Estimates for ideal, clean interfaces

Formula, Method, Remark, Work of separation W_sep [J m⁻²]
C2221 Y3TaO7(010) on I4/mmm CaO2(001), ML-predicted r²SCAN+rVV10, -, 0.96
hexagonal NbN(101̄0)/AlTi₄N₃(0001) stack, ML-predicted r²SCAN+rVV10, -, 4.97
bcc W(110)/Li₂PdO₂(011) stack, ML-predicted r²SCAN+rVV10, this method failed a lab check: work of separation, 1.92
PbClF(001)/InOF(101) stack, ML-predicted r²SCAN+rVV10, -, 0.45
Na(110) on Hf-ended SrHfO3(010) (orthorhombic perovskite structure), ML-predicted r²SCAN+rVV10, this method failed a lab check: a work of adhesion's change between two substrates, 0.72
Ag₂F(011̄1)/AlNbO₄(110) stack, ML-predicted r²SCAN+rVV10, this method failed a lab check: work of separation, 1.25
Ni(111) on OsB2(110) (ruthenium diboride structure), ML-predicted r²SCAN+rVV10, "this method has passed no lab check, and failed one on pairs that react", 4.12
Nb₃Pt(100)/Na(100) stack, ML-predicted r²SCAN+rVV10, -, 1.45